Surrogate-model predictions

Compound & Functional & Remark & Result \\
\hline
CoAl(110) on top of C-terminated antiperovskite-structured Ti3AlC(111) & estimated r²SCAN+rVV10 & this method has passed no lab check, and failed one on pairs that react & work of separation (WoS) 4.1 J m⁻² \\
film of PtSi(100) on ThNi2(10-10) & estimated r²SCAN+rVV10 & - & work of interfacial separation 4.3 J m⁻² \\
Fm-3m Ca(111) on Fd-3m MgCu2(110) & estimated r²SCAN+rVV10 & - & work of interfacial separation 2.2 J m⁻² \\
P63/mmc VP(10-10) on P6/mmm TaB2(10-12) & estimated r²SCAN+rVV10 & - & work of interfacial separation 2.7 J m⁻² \\
Pmmn Cu3Al(001) on P-31m CaSb2O6(10-12) & estimated r²SCAN+rVV10 & this method failed a lab check: work of separation & work of interfacial separation 2.1 J m⁻² \\
CuPd(110) on B-ended MgB2(0001) (aluminium diboride structure) & estimated r²SCAN+rVV10 & this method has passed no lab check, and failed one on pairs that react & work of separation (WoS) 4.1 J m⁻² \\
Fm-3m TiN(100) on Fm-3m CaS(100) & estimated r²SCAN+rVV10 & this method failed a lab check: work of separation & work of interfacial separation 0.5 J m⁻² \\
Pm-3m NbRh3(111) on P-3m1 ZrSe2(0001) & estimated r²SCAN+rVV10 & this method failed a lab check: work of separation & work of interfacial separation 1.7 J m⁻² \\
Sr(111) on top of CrB-structured TaB(101) & estimated r²SCAN+rVV10 & this method has passed no lab check, and failed one on pairs that react & work of separation (WoS) 1.9 J m⁻² \\
film of ZrTe(10-10) on Ag3Sn(001) & estimated r²SCAN+rVV10 & - & work of interfacial separation 0.7 J m⁻² \\
film of TiRu(110) on hexagonal Co(10-11) & estimated r²SCAN+rVV10 & - & work of interfacial separation 4.6 J m⁻² \\
film of CuAl2(110) on SrHCl(001) & estimated r²SCAN+rVV10 & this method failed a lab check: work of separation & work of interfacial separation 0.3 J m⁻² \\
film of Ag(111) on Li2CeP2(10-11) & estimated r²SCAN+rVV10 & this method failed a lab check: work of separation & work of interfacial separation 1.2 J m⁻² \\
film of Mo(110) on AgLaOS(001) & estimated r²SCAN+rVV10 & this method failed a lab check: work of separation & work of interfacial separation 1.7 J m⁻² \\
film of Pd(110) on TaAs(101) & estimated r²SCAN+rVV10 & - & work of interfacial separation 3.5 J m⁻² \\
film of fcc Co(111) on NbSi2(0001) & estimated r²SCAN+rVV10 & - & work of interfacial separation 4.3 J m⁻² \\
film of Pd4Se(110) on InN(10-10) & estimated r²SCAN+rVV10 & this method failed a lab check: work of separation & work of interfacial separation 2.5 J m⁻² \\
Pm-3m Cu3Au(111) on P-3m1 Ta2C(0001) & estimated r²SCAN+rVV10 & - & work of interfacial separation 4.2 J m⁻² \\
film of ThRh3(100) on Ti4O5(001) & estimated r²SCAN+rVV10 & - & work of interfacial separation 3.8 J m⁻² \\
Fm-3m YH2(111) on I4/mcm V5Si3(110) & estimated r²SCAN+rVV10 & - & work of interfacial separation 2.3 J m⁻² \\
film of Ti3InN(100) on VTc(110) & estimated r²SCAN+rVV10 & - & work of interfacial separation 4.1 J m⁻² \\
Pm-3m TbZn(110) on Pnma Pt2Ge3(100) & estimated r²SCAN+rVV10 & - & work of interfacial separation 3 J m⁻² \\
film of FePd(101) on Cr5B3(001) & estimated r²SCAN+rVV10 & - & work of interfacial separation 4.8 J m⁻² \\
film of Cr3C(011) on Zr(10-10) & estimated r²SCAN+rVV10 & - & work of interfacial separation 4.5 J m⁻² \\
Mo(110) on top of rhenium trioxide-structured ReO3(110) & estimated r²SCAN+rVV10 & this method has passed no lab check, and failed one on pairs that react & work of separation (WoS) 2.5 J m⁻² \\
P63/mmc Zr(0001) on Pm-3m PrMg(111) & estimated r²SCAN+rVV10 & - & work of interfacial separation 2.5 J m⁻² \\
film of tetragonal BaTiO3(110) on RbF(100) & estimated r²SCAN+rVV10 & - & work of interfacial separation 0.4 J m⁻² \\
film of TiTc(110) on CoPt(001) & estimated r²SCAN+rVV10 & - & work of interfacial separation 4.9 J m⁻² \\
film of Cu(110) on YbIn(100) & estimated r²SCAN+rVV10 & - & work of interfacial separation 3.1 J m⁻² \\
film of InP(110) on BiOI(001) & estimated r²SCAN+rVV10 & - & work of interfacial separation 0.2 J m⁻² \\
film of HfC(100) on SbI3(10-11) & estimated r²SCAN+rVV10 & this method failed a lab check: work of separation & work of interfacial separation 0.6 J m⁻² \\
P63/mmc K3Bi(0001) on R-3 MnTiO3(0001) & estimated r²SCAN+rVV10 & - & work of interfacial separation 1 J m⁻² \\